Rough figures, taken from calculations and perturbed at random

Hf0.5Zr0.5O2 in hafnia's polar orthorhombic form, with Hf and Zr in alternate (001) planes, strontium replacing a hafnium atom beside substitutional fluorine on the oxygen sublattice by approximate HSE06 => binding energy (positive if they attract) (F_O(+1) + Sr_Hf(-2) → F_O–Sr_Hf(-1)) 0.37 eV
silicon, extra O atom between lattice sites and Se on the Si sublattice side by side by approximate HSE06 => complex binding energy with E_F at mid-gap 0.25 eV
crystalline InGaZnO4, with Ga and Zn ordered in rows, complex of an Al_Zn substitution and a vacant O site by approximate HSE06 => binding energy for E_F pinned at the valence band's top -0.79 eV
wurtzite GaN, Be on Ga's site next to interstitial H by approximate HSE06 => neutral binding energy 4.65 eV